{"formula": "Na3LaAs2", "sg": "P-3m1", "case": "Te on As's site, in the growth that favours it most", "xc": "ML-r2SCAN+rVV10 with HSE06 band edges", "remark": "further charges may be stable", "formation energy with Fermi level in mid gap [eV]": 0.0}
{"formula": "Cu2CdGeTe3S", "sg": "No. 8", "case": "beryllium interstitial, growth conditions giving the lowest defect formation energy", "xc": "ML-r2SCAN+rVV10 with HSE06 band edges", "remark": "further charges may be stable", "formation energy with Fermi level in mid gap [eV]": 2.6}